Estimates for ideal, clean interfaces

Calculations on Pbcn Mo2C(010) on Pnnm Pd2B(010) with estimated r2SCAN+rVV10 yield an ideal work of separation of 3.3 J/m². With estimated r2SCAN+rVV10, we obtain for C40 niobium digermanide (0001) with a cubic scandium trialuminide (111) overlayer an ideal work of separation of 3 J/m². With estimated r2SCAN+rVV10, we obtain for Ce(111) on WC-ended W2C(110) (ζ-Fe2N structure) (remark: this method has passed no lab check, and failed one on pairs that react) an ideal work of separation of 4.3 J/m². With estimated r2SCAN+rVV10, we obtain for tetragonal potassium tetrachloropalladate(II) (111) with a tetragonal dicobalt boride (101) overlayer (remark: this method failed a lab check: work of separation) an ideal work of separation of 1.2 J/m². With estimated r2SCAN+rVV10, we obtain for Pm-3m Ni3Si(110) on P42/mnm SnO2(110) (remark: this method failed a lab check: work of separation) an ideal work of separation of 2.1 J/m². With estimated r2SCAN+rVV10, we obtain for C15 NdPt2(110) with a fcc rhodium(100) overlayer an ideal work of separation of 3.9 J/m². Calculations on tetragonal KAgO(110) with a cubic lanthanum(111) overlayer with estimated r2SCAN+rVV10 (remark: this method failed a lab check: work of separation) yield an ideal work of separation of 1.9 J/m². With estimated r2SCAN+rVV10, we obtain for rhombohedral RbLuO2(10-14) with a cubic LaZn(110) overlayer (remark: this method failed a lab check: work of separation) an ideal work of separation of 0.9 J/m². Calculations on F-43m AlSb(100) on Fm-3m MgSe(100) with estimated r2SCAN+rVV10 yield an ideal work of separation of 0.5 J/m². Calculations on rhombohedral NaRhO2(10-14) with a chalcopyrite-type CuPN2(101) overlayer with estimated r2SCAN+rVV10 yield an ideal work of separation of 1.4 J/m². Calculations on a lead(001) coating on Sr-terminated strontium molybdate(IV) (001) (cubic perovskite type) with estimated r2SCAN+rVV10 (remark: this method has passed no lab check, and failed one on pairs that react) yield an ideal work of separation of 0.7 J/m². With estimated r2SCAN+rVV10, we obtain for Immm Ti3B4(001) on Pnma PdSi(011) an ideal work of separation of 3.3 J/m². With estimated r2SCAN+rVV10, we obtain for cubic tantalum nitride (100) with an α-Ti3SiC2(10-12) overlayer an ideal work of separation of 3.2 J/m². Calculations on hexagonal Nb4AlC3(0001) with a cubic iron(110) overlayer with estimated r2SCAN+rVV10 yield an ideal work of separation of 4.9 J/m². Calculations on δ-NbN(100) with an orthorhombic platinum digermanide (110) overlayer with estimated r2SCAN+rVV10 yield an ideal work of separation of 1.4 J/m². With estimated r2SCAN+rVV10, we obtain for rhombohedral gallium oxide (10-11) with a tetragonal pentamolybdenum trisilicide (100) overlayer (remark: this method failed a lab check: work of separation) an ideal work of separation of 3 J/m².